{"compound": "tetragonal Ga3PtY", "space_group": "#107", "method": "ML-r2SCAN", "Im ε_inter at ħω = 5 eV": 8.03}
{"compound": "cubic TiCu6GeS8", "space_group": "#216", "method": "ML-r2SCAN", "Im ε_inter at ħω = 5 eV": 5.35}
{"compound": "Dy2MgGe2", "space_group": "P4/mbm", "method": "ML-r2SCAN", "Im ε_inter at ħω = 5 eV": 8.8}
{"compound": "hexagonal AlNi2Sc", "space_group": "#194", "method": "ML-r2SCAN", "Im ε_inter at ħω = 5 eV": 7.19}